Machine-learning estimates, not calculations

monoclinic HfO2, C on Hf's site next to Nb on Hf's site / surrogate HSE06 (remark: shallow levels aren't counted) / position of the +2/+1 level above the VBM: 0.55 eV